* crystalline NbTiC<sub>2</sub> gate electrode on a-HfSiO<sub>4</sub>, with 7 O/nm² at the interface: ML-r2SCAN (remark: a learned potential made the glass; this method failed a lab check) EWF 4.22 eV
* MgZn<sub>2</sub>P<sub>2</sub> (P-3m1, No. 164): ML-r2SCAN estimated band gap 1.02 eV
* Ge<sub>2</sub>VP<sub>6</sub> (C2/m, No. 12): ML-r2SCAN+U+rVV10 m<sub>h</sub> 1.08 mₑ
* Li<sub>2</sub>KIrCl<sub>6</sub> (C2/m, No. 12): ML-HSE06 estimated band gap 3.76 eV
* CdSe/Hg<sub>0.5</sub>Mg<sub>0.5</sub>Se interface on a (001) GaAs substrate: ML-HSE06 + SOC (remark: this method failed a lab check) VBO (CdSe relative to Hg<sub>0.5</sub>Mg<sub>0.5</sub>Se) 0.08 eV
* Rh<sub>2</sub>P/CdZnTe<sub>2</sub>(001) contact: ML-r2SCAN with HSE06 band edges (remark: this method failed a lab check) n-type barrier height 0.84 eV
* a-SrO in contact with MoS<sub>2</sub> monolayer: ML-r2SCAN with hybrid band edges (remark: a learned potential made the glass; this method failed a lab check) electron injection barrier 2.73 eV
* Zr<sub>3</sub>PtN (Cmcm, No. 63): ML-r2SCAN compression modulus 179 GPa
* Ru(10-10)/antimonene monolayer contact: ML-r2SCAN+rVV10 unrelaxed work of separation W<sub>sep</sub> 3.65 J/m²
* InNb gate electrode on a-Al<sub>2</sub>O<sub>3</sub>: ML-r2SCAN (remark: a learned potential made the glass) unrelaxed work of separation 0.52 J/m²
* ZrGe<sub>2</sub>/H-terminated diamond(111) contact: ML-r2SCAN with HSE06 band edges (remark: this method failed a lab check) n-type barrier height 4.39 eV
* a-Y<sub>0.92</sub>Hf<sub>0.04</sub>Al<sub>0.04</sub>O<sub>1.52</sub>: ML-r2SCAN+rVV10 (remark: a learned potential made the glass) density ρ 5.24 g/cm3
* LaAl<sub>4</sub>Ga<sub>12</sub>Cu<sub>3</sub> (Cmmm, No. 65), (021) facet: ML-r2SCAN surface energy σ 0.81 J/m²
* C<sub>13</sub>H<sub>2</sub> (P-1, No. 2), (010) facet: ML-RPBE adsorption energy of atomic carbon at the GGA-RPBE level 2.80 eV
* Mg<sub>4</sub>ZnTe<sub>5</sub> (R3m, No. 160), (11-23) facet, from the bulk band edges: ML-r2SCAN+rVV10 E<sub>vac</sub> − E<sub>VBM</sub> 6.04 eV
* Mn<sub>4</sub>Rh<sub>2</sub>C (Fd-3m, No. 227), vacancy-mediated C self-diffusion, path: the easiest: ML-r2SCAN on a learned potential's paths E<sub>mig</sub> 2.21 eV
* VH<sub>2</sub>(111)/Y<sub>2</sub>SiO<sub>5</sub>(20-1) interface: ML-r2SCAN+rVV10 (remark: this method failed a lab check) ideal work of separation 0.87 J/m²
* a-Al<sub>0.43</sub>Si<sub>0.25</sub>P<sub>0.23</sub>K<sub>0.09</sub>O<sub>1.765</sub>: ML-r2SCAN with HSE06's shift (remark: a learned potential made the glass; this method failed a lab check) estimated E<sub>Tauc</sub> 6.78 eV
* AlGe<sub>2</sub>N<sub>3</sub> (Pmn2<sub>1</sub>, No. 31), Ge monovacancy, in the growth that favours it most: ML-r2SCAN with HSE06 band edges (remark: further charges may be stable) formation energy with the Fermi level at midgap 4.93 eV
* amorphous Ta68Al20La12 oxynitride with 35% N: ML-r2SCAN (remark: a learned potential made the glass) formation energy -2.30 eV per atom
* Rb2LiAlP2 (Ibam): ML-r2SCAN+rVV10 average electron effective mass 0.52 mₑ
* Hf<sub>7</sub>Fe<sub>5</sub>Si<sub>10</sub>As<sub>14</sub> (R3, No. 146): ML-r2SCAN compression modulus 131 GPa
* FeZn<sub>5</sub> (Cmmm, No. 65), (100) facet: ML-r2SCAN+rVV10 surface energy σ 1.34 J/m²
* Ni<sub>3</sub>Rh<sub>2</sub>B<sub>2</sub> (C2/m, No. 12): ML-r2SCAN Drude plasma frequency 3.86 eV